Within ML-DFT-r2SCAN, Cu8CoTiSe8 [No. 1] is found to have a maximum longitudinal piezoelectric stress coefficient of 0.14 C/m2.
AlBiAg2Se4 [No. 121] was studied in ML-DFT-r2SCAN, where its maximum longitudinal piezoelectric stress coefficient equals 0.42 C/m2.
Within ML-DFT-r2SCAN, AlNi2Au3F16 [Amm2] is found to have a maximum longitudinal piezoelectric stress coefficient of 0.10 C/m2.
Within ML-PBEsol+U, MgSr2Si2O7 [No. 113] is found to have a maximum longitudinal piezoelectric stress coefficient of 0.06 C/m2.
Sn3TeV6O24 [No. 146] was studied in ML-DFT-r2SCAN, where its maximum longitudinal piezoelectric stress coefficient equals 0.22 C/m2.
InYBa2S5 [No. 36] was studied in ML-r2SCAN+rVV10 and r2SCAN, where its maximum longitudinal piezoelectric stress coefficient equals 0.24 C/m2.
Within ML-DFT-r2SCAN, LaIn3B4O12 [No. 155] is found to have a maximum longitudinal piezoelectric stress coefficient of 0.85 C/m2.
Sn7F16 [Cc] was studied in ML-r2SCAN+rVV10 and r2SCAN, where its maximum longitudinal piezoelectric stress coefficient equals 2.02 C/m2.
Within ML-DFT-r2SCAN, GaZnAgS3 [No. 8] is found to have a maximum longitudinal piezoelectric stress coefficient of 0.25 C/m2.
Within ML-r2SCAN+rVV10 and r2SCAN, Rb3SbSe4 [No. 217] is found to have a maximum longitudinal piezoelectric stress coefficient of 0.41 C/m2.
Within ML-DFT-r2SCAN, NaCd3Be3Al3O9F4 [No. 160] is found to have a maximum longitudinal piezoelectric stress coefficient of 0.53 C/m2.
BiAgSrBa [No. 216] was studied in ML-r2SCAN+rVV10 and r2SCAN, where its maximum longitudinal piezoelectric stress coefficient equals 0.05 C/m2.
Within ML-r2SCAN+rVV10 and r2SCAN, Cu4HfSe4 [I-42m] is found to have a maximum longitudinal piezoelectric stress coefficient of 0.05 C/m2.
Within ML-r2SCAN+rVV10 and r2SCAN, WOF4 [No. 79] is found to have a maximum longitudinal piezoelectric stress coefficient of 0.77 C/m2.
Within ML-r2SCAN+U and HSE06, fresnoite-type VBa2Si2O8 is found to have a maximum longitudinal piezoelectric stress coefficient of 0.84 C/m2.
Ag3SCl [R3] was studied in ML-DFT-r2SCAN, where its maximum longitudinal piezoelectric stress coefficient equals 0.59 C/m2.
Within ML-r2SCAN+U and HSE06, ZnSrTeO6 [No. 5] is found to have a maximum longitudinal piezoelectric stress coefficient of 0.51 C/m2.
Ca4Zr4O11 [P1] was studied in ML-DFT-r2SCAN, where its maximum longitudinal piezoelectric stress coefficient equals 1.37 C/m2.
Within ML-DFT-r2SCAN, Y4OCl6 [No. 186] is found to have a maximum longitudinal piezoelectric stress coefficient of 0.20 C/m2.
Ge4SiS6 [No. 9] was studied in ML-r2SCAN+rVV10 and r2SCAN, where its maximum longitudinal piezoelectric stress coefficient equals 0.59 C/m2.
Within ML-DFT-r2SCAN, InBeLa3S7 [No. 173] is found to have a maximum longitudinal piezoelectric stress coefficient of 1.30 C/m2.
CrGaSc2O6 [No. 146] was studied in ML-r2SCAN+U and HSE06, where its maximum longitudinal piezoelectric stress coefficient equals 1.39 C/m2.
Within ML-r2SCAN+rVV10 and r2SCAN, CaGa2S2Se2 [C2] is found to have a maximum longitudinal piezoelectric stress coefficient of 0.55 C/m2.
Within ML-DFT-r2SCAN, SrGe2O5 [C2] is found to have a maximum longitudinal piezoelectric stress coefficient of 0.95 C/m2.